{"formula": "Li2MnRh2S6", "sg": "C2/m, #12", "xc": "ML-r2SCAN shifted to the HSE06 gap", "onset of direct absorption at 1 per μm [eV]": 1.48}
{"formula": "Ba3Sr2Br10", "sg": "R-3m, #166", "xc": "ML-r2SCAN+rVV10 shifted to the HSE06 gap", "onset of direct absorption at 1 per μm [eV]": 5.85}
{"formula": "Na2TlInTe4", "sg": "I-4, #82", "xc": "ML-r2SCAN+rVV10 shifted to the HSE06 gap", "onset of direct absorption at 1 per μm [eV]": 1.65}
{"formula": "Rb2Ga(CO3)2", "sg": "C2/m, #12", "xc": "ML-r2SCAN shifted to the HSE06 gap", "onset of direct absorption at 1 per μm [eV]": 2.63}
{"formula": "KSc2F7", "sg": "Cmmm, #65", "xc": "ML-r2SCAN shifted to the HSE06 gap", "onset of direct absorption at 1 per μm [eV]": 8.75}
{"formula": "BaLu2Si2O7F2", "sg": "P-1, #2", "xc": "ML-r2SCAN shifted to the HSE06 gap", "onset of direct absorption at 1 per μm [eV]": 7.44}
{"formula": "C2H12Cl4N6Zn", "sg": "P-1, #2", "xc": "ML-r2SCAN+rVV10 shifted to the HSE06 gap", "onset of direct absorption at 1 per μm [eV]": 6.42}
{"formula": "K2CuP3S9", "sg": "P21/c", "xc": "ML-r2SCAN+rVV10 shifted to the HSE06 gap", "onset of direct absorption at 1 per μm [eV]": 3.23}
{"formula": "ZnI2", "sg": "Ibam, #72", "xc": "ML-r2SCAN shifted to the HSE06 gap with spin–orbit coupling", "onset of direct absorption at 1 per μm [eV]": 3.78}
{"formula": "NaAuF5", "sg": "P-1", "xc": "ML-r2SCAN shifted to the HSE06 gap", "onset of direct absorption at 1 per μm [eV]": 3.20}
{"formula": "B2SbBrO4", "sg": "P2_1/c, #14", "xc": "ML-r2SCAN+rVV10 shifted to the HSE06 gap", "onset of direct absorption at 1 per μm [eV]": 4.77}
{"formula": "LaP5O14", "sg": "Pmna, #53", "xc": "ML-r2SCAN+U shifted to the HSE06 gap", "onset of direct absorption at 1 per μm [eV]": 7.75}
{"formula": "Mg3Si4HgSe11", "sg": "Pm, #6", "xc": "ML-r2SCAN+rVV10 shifted to the HSE06 gap", "onset of direct absorption at 1 per μm [eV]": 2.66}
{"formula": "LuCrWO6", "sg": "P-31c, #163", "xc": "ML-r2SCAN+U shifted to the HSE06 gap", "onset of direct absorption at 1 per μm [eV]": 3.73}
{"formula": "Na6CuH8", "sg": "R-3, #148", "xc": "ML-r2SCAN shifted to the HSE06 gap", "onset of direct absorption at 1 per μm [eV]": 2.69}
{"formula": "HHgSeI", "sg": "R3m, #160", "xc": "ML-r2SCAN+rVV10 shifted to the HSE06 gap", "onset of direct absorption at 1 per μm [eV]": 1.68}
{"formula": "Na5TaWSe8", "sg": "C2, #5", "xc": "ML-r2SCAN+rVV10 shifted to the HSE06 gap", "onset of direct absorption at 1 per μm [eV]": 1.85}
{"formula": "C13H17ClN4O", "sg": "P-1, #2", "xc": "ML-r2SCAN shifted to the HSE06 gap", "onset of direct absorption at 1 per μm [eV]": 4.16}
{"formula": "Cs2AgCuBr4", "sg": "Fddd, #70", "xc": "ML-r2SCAN+rVV10 shifted to the HSE06 gap", "onset of direct absorption at 1 per μm [eV]": 3.50}
{"formula": "C12H16NaV2O8", "sg": "P-1", "xc": "ML-r2SCAN+rVV10 shifted to the HSE06 gap", "onset of direct absorption at 1 per μm [eV]": 3.06}
{"formula": "BaMnF6", "sg": "R-3m, #166", "xc": "ML-r2SCAN+U shifted to the HSE06 gap", "onset of direct absorption at 1 per μm [eV]": 5.56}
{"formula": "AgTbO2", "sg": "Pnma", "xc": "ML-r2SCAN shifted to the HSE06 gap", "onset of direct absorption at 1 per μm [eV]": 3.73}
{"formula": "Na3YSb2O6", "sg": "P-1, #2", "xc": "ML-r2SCAN shifted to the HSE06 gap", "onset of direct absorption at 1 per μm [eV]": 3.96}
{"formula": "CaMgAl2Sn2I14", "sg": "P-1, #2", "xc": "ML-r2SCAN shifted to the HSE06 gap with spin–orbit coupling", "onset of direct absorption at 1 per μm [eV]": 3.00}